Estimated by a model fitted to DFT

With ML-estimated r2SCAN+rVV10, we obtain for P63/mmc Ho(0001) on C2/c BeP2(11-1) (remark: this method failed a lab check: work of separation) a separation work of 2.54 J/m2.
Calculations on VN(100) with a Ti₄O₅(001) overlayer with ML-estimated r2SCAN+rVV10 yield a separation work of 2.8 J/m2.
Calculations on P-3m1 SnS2(0001) on Pnma CuSbS2(001) with ML-estimated r2SCAN+rVV10 yield a separation work of 0.37 J/m2.
Calculations on Ca₂Ge(100) with a Ti₃B₄(001) overlayer with ML-estimated r2SCAN+rVV10 (remark: this method failed a lab check: work of separation) yield a separation work of 1.57 J/m2.